Approximate values from a learned model for real and hypothetical materials (not calculations)

Calculations on Ca2Pt7Ga2 in C2/m, No. 12 with ML-r2SCAN yield an RMS Fermi velocity of 4.91 ×10⁵ m/s.